Surrogate-model predictions for possibly hypothetical materials (not calculations)

We ran ML-r2SCAN meta-GGA on Mg3Rh4Ga [P-31m] and found that its stiffness coefficient c12 is 99 GPa.
We ran ML-r2SCAN meta-GGA on NdLaO3 [Pnma] and found that its hole polaron stabilization energy is 241 meV.
When Cu3AlCa2Ge4 [R3, no. 146] is calculated with ML-r2SCAN meta-GGA, the imaginary part of the interband dielectric function at 1 eV is 16.7.
We ran ML-r²SCAN+rVV10 on C8H12Br4CuN6 [P21/c] and found that its separation between the lowest conduction band and the next one of the same spin is 0.00 eV.
When Ag5C5Se6N4 [P6/mmm, no. 191] is calculated with ML-r²SCAN+rVV10, the imaginary part of the interband dielectric function at 1.25 eV is 1.65.
We ran ML-r²SCAN+rVV10 on amorphous 57.5ZnO-14.9In2O3-27.6GeO2 (mol%) (remark: a learned potential made the glass) and found that its average distance between bonded atoms is 1.996 Å.
We ran ML-r²SCAN, against HSE06's band edges on a Na interstitial defect in Ti5BaO11 [P21/c, no. 14] and found that its min(ET − EV, EC − ET) for the deepest defect level is 0.431 eV.
We ran ML-r2SCAN meta-GGA on FeMnMg [P-62m, no. 189] and found that its ωp,min is 2.25 eV.
When silver(001) bonded to rock salt-type zirconium carbide (110) is calculated with ML-r²SCAN+rVV10 (remark: this method failed a lab check), the wetting angle is 31 deg.
When Au5Sn5Sc3Ca5Sr2 [F-43m, no. 216] is calculated with ML-r2SCAN meta-GGA, the imaginary part of the interband dielectric function at 2 eV is 19.5.
When In3SeS4 [Cm] is calculated with ML-r2SCAN meta-GGA, the elastic modulus (E) is 34.4 GPa.
We ran ML-r2SCAN meta-GGA on SnRuFeMg [C2/m, no. 12] and found that its imaginary part of the interband dielectric function at 0.75 eV is 28.7.